ZnCuRhLa (space group No. 10)
functional: ML-r2SCAN meta-GGA
phonon-limited resistivity at 300 K: 28 μΩ cm

BeZnSb4O12 (space group C2/m)
functional: ML-HSE06 hybrid DFT
estimated band gap: 2.9 eV

HfTaO3N (space group Cm), (100) surface, from the bulk band edges
functional: ML-HSE06 hybrid DFT
ionization energy: 7.8 eV

AlZn<sub>2</sub>Hf<sub>2</sub> (space group No. 127)
functional: ML-r2SCAN meta-GGA
formation energy: -0.3 eV/atom

Ni<sub>20</sub>Pd<sub>3</sub>As<sub>6</sub> (space group No. 225), (111) surface plane
functional: ML-RPBE
adsorption energy of OH by RPBE: 0.2 eV

As<sub>2</sub>O<sub>3</sub> bilayer
functional: ML-r2SCAN+rVV10
remark: this method failed a lab check
work of separation: 0.28 J/m²

amorphous Si47Y32Al21 oxide
functional: ML-HSE06 hybrid DFT
remark: a learned potential made the glass
estimated gap with tail states: 5.7 eV

Ca3Ti5O12 (space group Ia-3d)
functional: ML-r2SCAN meta-GGA
shear modulus: 55 GPa

RuTi9O20 (space group I-4)
functional: ML-r2SCAN meta-GGA
shear modulus: 69 GPa

amorphous HfO<sub>2</sub> with a largely disordered HfGa overlayer, with 4.5 interfacial O atoms per nm²
functional: ML-r2SCAN meta-GGA
remark: a learned potential made the glass; this method failed a lab check
effective work function: 3.8 eV

ZnScSr (space group No. 129)
functional: ML-r2SCAN meta-GGA
plasma frequency: 2.6 eV

film of PtSi(101) [Pnma] on Au(110) [Fm-3m]
functional: ML-r2SCAN+rVV10
remark: this method failed a lab check
work of separation: 2.5 J/m²

Mg<sub>2</sub>LiBO<sub>4</sub> (space group No. 121), (110) surface plane
functional: ML-r2SCAN meta-GGA
surface energy: 1.1 J/m2

W2Rh3Ge (space group P63/mmc)
functional: ML-r2SCAN+rVV10
formation energy: -0.2 eV/atom

ZnNb<sub>2</sub>Zr<sub>2</sub> (space group No. 123), migration of the Zn vacancy, path: the easiest
functional: ML-r2SCAN on a learned potential's paths
migration barrier: 1.0 eV

Nb<sub>3</sub>O (space group No. 63), (021) surface plane
functional: ML-RPBE
adsorption energy of H by RPBE: -0.9 eV

tri-alpha-PbO2-type Ta<sub>2</sub>ZnO<sub>6</sub>, Li on the Zn site, in the growth regime where the defect forms most readily
functional: ML-r2SCAN with HSE06 band edges
remark: further charges may be stable
formation energy with Fermi level in mid gap: 0.2 eV

ScYO<sub>2</sub>S (space group No. 99)
functional: ML-HSE06 hybrid DFT
electronic permittivity: 4.2

PaYO<sub>4</sub> (space group No. 166)
functional: ML-HSE06 hybrid DFT
estimated band gap: 4.8 eV

Re5Rh3 (space group P-4m2), (001) surface
functional: ML-r2SCAN meta-GGA
work function: 4.6 eV

Cu<sub>3</sub>OBi (space group No. 63), (010) surface plane
functional: ML-r2SCAN+rVV10
surface energy: 0.5 J/m2

ThRhTe<sub>4</sub> bilayer
functional: ML-r2SCAN+rVV10
remark: this method failed a lab check
work of separation: 0.38 J/m²

Cu2P2Si5O13 (space group P-1)
functional: ML-HSE06 hybrid DFT
estimated band gap: 3.8 eV

Fe<sub>2</sub>CdTe<sub>4</sub> (space group No. 4)
functional: ML-r2SCAN meta-GGA
mean electron effective mass: 3 m_e